Crystal & Functional & Remark & Result \\
\hline
AlSb$_{0.75}$As$_{0.25}$/InAs heterojunction on In$_{0.25}$Al$_{0.75}$Sb(001) & ML-HSE06 + spin-orbit coupling & this method failed a lab check & conduction band offset of InAs with respect to AlAs$_{0.25}$Sb$_{0.75}$ -1.20 eV \\
GaSb$_{0.875}$As$_{0.125}$/In$_{0.4375}$Al$_{0.5625}$P$_{0.1875}$Sb$_{0.8125}$ heterojunction on In$_{0.75}$Al$_{0.25}$As(001) & ML-HSE06 + spin-orbit coupling & this method failed a lab check & conduction band offset of In$_{0.4375}$Al$_{0.5625}$P$_{0.1875}$Sb$_{0.8125}$ with respect to GaAs$_{0.125}$Sb$_{0.875}$ 0.31 eV \\
Ge/Ga$_{0.6875}$In$_{0.3125}$P heterojunction on Si$_{0.25}$Ge$_{0.75}$(001) & ML-HSE06 + spin-orbit coupling & this method failed a lab check & conduction band offset of In$_{0.3125}$Ga$_{0.6875}$P with respect to Ge 0.21 eV \\
GaP$_{0.9375}$As$_{0.0625}$/Ge heterojunction on In$_{0.1875}$Al$_{0.8125}$As(001) & ML-HSE06 + spin-orbit coupling & this method failed a lab check & conduction band offset of Ge with respect to GaAs$_{0.0625}$P$_{0.9375}$ -0.06 eV \\
In0.6875Ga0.3125As/In0.1875Ga0.8125Sb on InP(001) & ML-HSE06 + spin-orbit coupling & this method failed a lab check & conduction band offset of In$_{0.1875}$Ga$_{0.8125}$Sb with respect to In$_{0.6875}$Ga$_{0.3125}$As 0.84 eV \\
InSb$_{0.4375}$P$_{0.5625}$/InAs heterojunction on InAs(001) & ML-HSE06 + spin-orbit coupling & this method failed a lab check & conduction band offset of InAs with respect to InP$_{0.5625}$Sb$_{0.4375}$ -0.49 eV \\
In$_{0.4375}$Ga$_{0.5625}$As$_{0.625}$P$_{0.375}$/Mg$_{0.6875}$Zn$_{0.3125}$S heterojunction on AlAs$_{0.8125}$P$_{0.1875}$(001) & ML-HSE06 + spin-orbit coupling & this method failed a lab check & conduction band offset of Zn$_{0.3125}$Mg$_{0.6875}$S with respect to In$_{0.4375}$Ga$_{0.5625}$As$_{0.625}$P$_{0.375}$ 0.57 eV \\
GaSb$_{0.875}$As$_{0.125}$/In$_{0.25}$Al$_{0.75}$As$_{0.1875}$Sb$_{0.8125}$ heterojunction on InAs(110) & ML-HSE06 + spin-orbit coupling & this method failed a lab check & conduction band offset of In$_{0.25}$Al$_{0.75}$As$_{0.1875}$Sb$_{0.8125}$ with respect to GaAs$_{0.125}$Sb$_{0.875}$ 0.57 eV \\
Ga$_{0.5}$Al$_{0.5}$As/Ge heterojunction on Ge(001) & ML-HSE06 + spin-orbit coupling & this method failed a lab check & conduction band offset of Ge with respect to Al$_{0.5}$Ga$_{0.5}$As -0.27 eV \\
Cd$_{0.5625}$Zn$_{0.4375}$S/Hg$_{0.5}$Zn$_{0.5}$S$_{0.625}$Se$_{0.375}$ heterojunction on GaAs(001) & ML-HSE06 + spin-orbit coupling & this method failed a lab check & conduction band offset of Hg$_{0.5}$Zn$_{0.5}$S$_{0.625}$Se$_{0.375}$ with respect to Zn$_{0.4375}$Cd$_{0.5625}$S -0.70 eV \\
Ga$_{0.6875}$In$_{0.3125}$As/In$_{0.125}$Al$_{0.75}$Ga$_{0.125}$P heterojunction on In$_{0.432}$Ga$_{0.568}$As(110) & ML-HSE06 + spin-orbit coupling & this method failed a lab check & conduction band offset of In$_{0.125}$Al$_{0.75}$Ga$_{0.125}$P with respect to In$_{0.3125}$Ga$_{0.6875}$As 0.44 eV \\
Ge$_{0.9375}$Si$_{0.0625}$/GaP$_{0.25}$As$_{0.75}$ heterojunction on GaAs(110) & ML-HSE06 + spin-orbit coupling & this method failed a lab check & conduction band offset of GaAs$_{0.75}$P$_{0.25}$ with respect to Si$_{0.0625}$Ge$_{0.9375}$ 0.11 eV \\
Ge/Al$_{0.25}$Ga$_{0.75}$As$_{0.625}$Sb$_{0.375}$ heterojunction on GaAs(110) & ML-HSE06 + spin-orbit coupling & this method failed a lab check & conduction band offset of Al$_{0.25}$Ga$_{0.75}$As$_{0.625}$Sb$_{0.375}$ with respect to Ge 0.16 eV \\
Ge/Si0.71875Ge0.28125 on Si0.25Ge0.75(110) & ML-HSE06 + spin-orbit coupling & this method failed a lab check & conduction band offset of Si$_{0.71875}$Ge$_{0.28125}$ with respect to Ge -0.28 eV \\
AlAs0.1875Sb0.8125/InAs0.9375P0.0625 on Al0.0625Ga0.9375Sb(001) & ML-HSE06 + spin-orbit coupling & this method failed a lab check & conduction band offset of InAs$_{0.9375}$P$_{0.0625}$ with respect to AlAs$_{0.1875}$Sb$_{0.8125}$ -1.28 eV \\
Al$_{0.0625}$In$_{0.9375}$As/Ga$_{0.5625}$In$_{0.4375}$Sb heterojunction on InSb(110) & ML-HSE06 + spin-orbit coupling & this method failed a lab check & conduction band offset of In$_{0.4375}$Ga$_{0.5625}$Sb with respect to In$_{0.9375}$Al$_{0.0625}$As 0.71 eV \\
AlAs/GaP heterojunction on GaAs(001) & ML-HSE06 + spin-orbit coupling & this method failed a lab check & conduction band offset of GaP with respect to AlAs -0.07 eV \\
Al$_{0.625}$In$_{0.375}$N/Ga$_{0.0625}$Al$_{0.9375}$N heterojunction on InN(0001) & ML-HSE06 + spin-orbit coupling & this method failed a lab check & conduction band offset of Al$_{0.9375}$Ga$_{0.0625}$N with respect to In$_{0.375}$Al$_{0.625}$N 1.02 eV \\
Ga$_{0.625}$Al$_{0.375}$As/In$_{0.125}$Ga$_{0.875}$As$_{0.8125}$Sb$_{0.1875}$ heterojunction on AlAs(001) & ML-HSE06 + spin-orbit coupling & this method failed a lab check & conduction band offset of In$_{0.125}$Ga$_{0.875}$As$_{0.8125}$Sb$_{0.1875}$ with respect to Al$_{0.375}$Ga$_{0.625}$As -0.41 eV \\
In$_{0.25}$Ga$_{0.75}$As$_{0.1875}$Sb$_{0.8125}$/Ga$_{0.75}$In$_{0.25}$Sb heterojunction on AlAs$_{0.3125}$Sb$_{0.6875}$(001) & ML-HSE06 + spin-orbit coupling & this method failed a lab check & conduction band offset of In$_{0.25}$Ga$_{0.75}$Sb with respect to In$_{0.25}$Ga$_{0.75}$As$_{0.1875}$Sb$_{0.8125}$ 0.20 eV \\
In$_{0.3125}$Ga$_{0.6875}$As$_{0.125}$P$_{0.875}$/GaP$_{0.0625}$As$_{0.9375}$ heterojunction on InP(001) & ML-HSE06 + spin-orbit coupling & this method failed a lab check & conduction band offset of GaAs$_{0.9375}$P$_{0.0625}$ with respect to In$_{0.3125}$Ga$_{0.6875}$As$_{0.125}$P$_{0.875}$ -0.22 eV \\
MgO/In0.6875Ga0.3125N on GaN(0001) & ML-HSE06 + spin-orbit coupling & this method failed a lab check & conduction band offset of In$_{0.6875}$Ga$_{0.3125}$N with respect to MgO -1.58 eV \\
ZnTe/In0.125Al0.625Ga0.25As on ZnTe(001) & ML-HSE06 + spin-orbit coupling & this method failed a lab check & conduction band offset of In$_{0.125}$Al$_{0.625}$Ga$_{0.25}$As with respect to ZnTe -0.70 eV \\
Ga$_{0.5625}$In$_{0.4375}$As/In$_{0.4375}$Al$_{0.4375}$Ga$_{0.125}$As heterojunction on InP(001) & ML-HSE06 + spin-orbit coupling & this method failed a lab check & conduction band offset of In$_{0.4375}$Al$_{0.4375}$Ga$_{0.125}$As with respect to In$_{0.4375}$Ga$_{0.5625}$As 0.42 eV \\